Machine-learning estimates, not calculations

- Pd (001)–ThO2 (110) (fluorite structure) interface: estimated r2SCAN+rVV10 (remark: this method failed a lab check: a work of adhesion's change between two substrates) work of separation (WoS) 1.47 J m⁻²
- film of P4_12_12 MgAs4 (101) on I4/mmm Sr2TiO4 (001): estimated r2SCAN+rVV10 work of interfacial separation 0.7 J m⁻²